ML estimates for real and hypothetical materials

Calculations on a neutral vacancy on the oxygen sublattice in ErAlGeO₅ (space group No. 224) (oxygen chemical potential at its upper limit) with ML-r2SCAN+U yield a defect formation energy of 4.64 eV.
Calculations on a neutral O vacancy in SnBe3O4 (space group P-62c) (O-rich) with ML-DFT (r2SCAN) yield a defect formation energy of 6.22 eV.